Properties predicted by machine learning for possibly hypothetical materials (not simulated directly):

| Compound | Symmetry | Case | Method | Remark | Result |
|---|---|---|---|---|---|
| largely disordered BaV gate electrode on a-ZrO2, with 4.5 O/nm² at the interface | - | - | ML-r2SCAN meta-GGA | a learned potential made the glass; this method failed a lab check | Φ_m,eff 3.39 eV |
| TaHf gate electrode on a-ZrO2 | - | - | ML-r2SCAN meta-GGA | a learned potential made the glass; this method failed a lab check | Φ_m,eff 3.77 eV |
| Co(0001)–orthorhombic perovskite-type NaTaO3(010) interface | - | - | ML-r²SCAN+rVV10 with HSE06 band edges | - | n-type Schottky barrier 0.40 eV |
| Tm2Rh3Si | P63/mmc | (11-22) surface | ML-BEEF-vdW, on RPBE's structures | - | energy of adsorption E_ad of hydrogen at the BEEF-vdW level -0.64 eV |
| Mg4Ag8SnBi | I-4m2, #119 | - | ML-r2SCAN meta-GGA | - | ΔE_f -0.11 eV atom⁻¹ |
| V(N4Cu4)F·2H2O | P21/c | - | ML-r²SCAN+U+rVV10 | - | rigidity modulus 20.5 GPa |
| Re4Ge7(001) | P-4c2, #116 | - | ML-r2SCAN meta-GGA | - | specific surface energy 1.78 J m-2 |
| Mg2Hf4CN | P-3m1, #164 | - | ML-r2SCAN meta-GGA | - | ħω_p (r²SCAN) 3.57 eV |
| largely disordered IrLu gate electrode on a-ZrO2 | - | - | ML-r2SCAN meta-GGA | a learned potential made the glass | work of separation with slabs frozen at the interface geometry 4.79 J m-2 |
| fcc Rh | - | isolated Sb impurity | ML-r2SCAN meta-GGA | - | solution energy relative to the elemental solute -0.50 eV |
| TiNi/AlGaAs2(001) | - | - | ML-r²SCAN with HSE06 band edges | this method failed a lab check | n-type Schottky barrier 0.76 eV |
| Mn36H28PtS7N4 | P21/c, #14 | - | ML-r²SCAN+rVV10 | - | m_h* 6.4 m_0 |